Learned estimates of DFT results for materials that may not exist (not calculations).

Calculations on Ag2Mg13S14(11-20) (space group P3m1) with ML-r2SCAN+rVV10 yield an ionization potential of 5.48 eV.

Calculations on the (010) surface of SrCdBiTaO6 (space group P21) with ML-r²SCAN yield a surface energy of 0.95 J/m2.

Calculations on Ra vacancy in Ra2GaNbO6 (space group P21/c) (in the growth that favours it most) with ML-r2SCAN with HSE06 band edges (remark: further charges may be stable) yield a formation energy with Fermi level in mid gap of 0.79 eV.

With ML-r2SCAN+rVV10, we obtain for amorphous antimony-boron-nitrogen-hydrogen (9 at.% Sb, 10 at.% B, 75 at.% N and 6 at.% H, mass density 1.725 g cm⁻³) (remark: a learned potential made the glass) a Young's modulus of 50.4 GPa.

With ML-r2SCAN+rVV10, we obtain for Fm-3m Co2MnSn (100) grown on P63/mmc Ta2AlC (0001), coincidence cell 2 (remark: this method failed a lab check) a work of separation of 5.61 J/m².

Calculations on CaTl6Si2Ni4P14 (space group P1) with ML-r²SCAN yield a formation energy of -0.24 eV/atom.

Calculations on a-Si18.4P17.7O30.1N33.9 with ML-r2SCAN with HSE06's shift (remark: a learned potential made the glass; this method failed a lab check) yield an estimated Tauc gap of 5.14 eV.

With ML-HSE06, we obtain for amorphous silicon-arsenic-tellurium (5 at.% Si, 37 at.% As and 58 at.% Te) (remark: a learned potential made the glass) an estimated gap without tail states of 1.39 eV.